Estimated by a model fitted to DFT

ZrSe₂ (0001)/BaAgP (0001) stack
functional: ML-predicted r2SCAN+rVV10
work of separation W_sep: 0.7 J m-2

HoTl (110)/RbSmO₂ (10-14) stack
functional: ML-predicted r2SCAN+rVV10
remark: this method failed a lab check: work of separation
work of separation W_sep: 1.1 J m-2